Surrogate-model predictions

2H-WSe2, interstitial Cu beside Ge in place of one W atom by ML-estimated HSE06 => binding energy of the pair in charge state -1 1.02 eV
low quartz (SiO2), interstitial Li beside substitutional Lu on the Si sublattice by surrogate HSE06 => binding energy associated with Lu_Si(0) + Li_i(+1) → Lu_Si–Li_i(+1) 0.64 eV
C (Fd-3m), substitutional Ga on the C sublattice paired with substitutional Ge on the C sublattice by surrogate HSE06 => binding energy (positive if they attract) (Fermi level at the conduction band's bottom) -2.73 eV
SiC (P63mc), substitutional Re on the C sublattice diffusing with a C vacancy carrying total charge -2, 4H by estimated r2SCAN => diffusion barrier 3.7 eV
HfO2 (Pca21), single W atom replacing Hf and O at an interstitial site side by side by ML-predicted HSE06 (remark: shallow levels aren't counted) => thermodynamic charge transition level (0/-1) from the valence band 3.44 eV
wurtzite AlN (P63mc), As-on-N substitution with the Zr-on-Al substitution as its nearest neighbour by ML-estimated HSE06 => binding energy (positive if they attract) (As_N(+3) + Zr_Al(+1) → As_N–Zr_Al(+4)) -0.91 eV
wurtzite GaN, first-neighbour pair formed by a vacancy on the Ga sublattice and substitutional Na on the Ga site by ML-HSE06 (remark: shallow levels aren't counted) => energy of the -2/-4 transition above the valence band top 2.53 eV
2H-WS2, complex of As on the W site and a Ti_W substitution by surrogate HSE06 => complex binding energy with E_F at the valence band's top 0.1 eV
bixbyite In2O3, interstitial Fe next to interstitial H by ML-estimated HSE06 => energy gain upon Fe_i(+3) + H_i(+1) → Fe_i–H_i(+4) -1 eV
monoclinic ZrO2, complex of Li substituting for Zr and Mn at a site normally held by Zr at nearest-neighbour separation by ML-predicted HSE06 (remark: shallow levels aren't counted) => E(-3/-4) − E_VBM 2.6 eV
zinc-blende GaP, +2 state of Cu in interstitial configuration by surrogate r2SCAN => migration barrier 0.54 eV
diamond cubic Si (Fd-3m), extra, interstitial Mn atom next to a Si interstitial by ML-predicted HSE06 => binding energy (attraction positive) for Mn_i(+1) + Si_i(0) → Mn_i–Si_i(+1) 2.3 eV
HfSiO4 (I41/amd), P_Si substitution beside fluorine substituting for oxygen by estimated HSE06 (remark: shallow levels aren't counted) => E(-2/-4) − E_VBM 6.45 eV
cubic AlAs, Sc_Al-H_i pair by ML-predicted HSE06 => complex binding energy, Sc_Al(0) + H_i(-1) → Sc_Al–H_i(-1) 0.28 eV
zinc-blende SiGe (F-43m), Sb on Si's site next to interstitial H, an ordered alloy by ML-predicted HSE06 => binding energy, neutral complex from neutral partners 1.46 eV
Hf0.5Zr0.5O2 in hafnia's polar orthorhombic form, with Hf and Zr in alternate (001) planes, C interstitial in the first coordination shell of substitutional B on the Zr site by ML-estimated HSE06 => energy gain upon B_Zr(0) + C_i(+4) → B_Zr–C_i(+4) 2.42 eV